Neural-network predictions for possibly hypothetical materials (not first-principles results):

We ran ML-HSE06 on Cl on S's site in RhSnS [P21/c] (remark: further charges may be stable) and found that its charge-state transition level (0/−1) referenced to the VBM is 0.4 eV.
We ran ML-HSE06 on Al incorporated on the Si sublattice (Al_Si) in Cu₂CdSiTe₂Se₂ [Fmm2, orthorhombic] (remark: further charges may be stable) and found that its charge-state transition level (0/−1) referenced to the VBM is 0.0 eV.
We ran ML-HSE06 on N incorporated on the O sublattice (N_O) in Sr₂CaPd₃O₉ [R-3, rhombohedral] (remark: further charges may be stable) and found that its charge-state transition level (0/−1) referenced to the VBM is 2.0 eV.
We ran ML-r2SCAN with HSE06 band edges on a Sb vacancy defect (Vac_Sb) in BeSnSb₂ [I-42d, tetragonal] (remark: further charges may be stable) and found that its charge-state transition level (0/−1) referenced to the VBM is 0.3 eV.